Surrogate-model predictions

crystal, space group, case, functional, result
monoclinic ZrO2, -, interstitial F immediately neighbouring W occupying one Zr site, estimated HSE06, binding energy (positive if they attract) (between neutral defects) 2.6 eV
α-quartz SiO2, -, "extra, interstitial Cu atom paired with an extra, interstitial Na atom", ML-predicted HSE06, binding energy (positive if they attract) (Cu_i(-1) + Na_i(-1) → Cu_i–Na_i(-2)) -0.01 eV
HfO2, Pca21, "mobile interstitial N carrying total charge -3, polar orthorhombic", estimated r2SCAN, migration barrier 1.33 eV
SnO2, P42/mnm, "Fe on interstitial sites carrying total charge +3, rutile", ML-estimated HSE06, migration barrier 0.5 eV